Pt₃Sb/a-HfO₂, interfacial oxygen 4.5 nm⁻² | ML-DFT (r2SCAN) (remark: a learned potential made the glass; this method failed a lab check) | effective work function: 5.68 eV
CuAl3TeS4 in Pmma | ML-r²SCANh (remark: without LO-TO splitting) | highest zone-center phonon frequency: 508 cm-1
Er₃SbTe₂ in Immm, orthorhombic | ML-r²SCAN+rVV10 | bulk modulus: 71 GPa
GaSb/In0.4375Al0.0625Ga0.5As on In0.375Ga0.625As(001) | ML-HSE06 with spin–orbit coupling (remark: this method failed a lab check) | electron barrier from the first layer into the second: -0.69 eV
nickel (001)/calcium titanate (100) interface | ML-r²SCAN+rVV10 with HSE06 band edges | electron barrier: 0.25 eV
Fe5Si3 on AlAs(001) | ML-r²SCAN with HSE06 band edges (remark: this method failed a lab check) | electron barrier: 0.90 eV
V₂₄CaSr₁₁O₇₂ in Pm, monoclinic | ML-DFT (r2SCAN) | electronic permittivity by r2SCAN: 3.71
Ag₃SbO₂S₂ in C2, monoclinic | ML-r²SCAN and r²SCAN+rVV10 | static dielectric constant: 12.0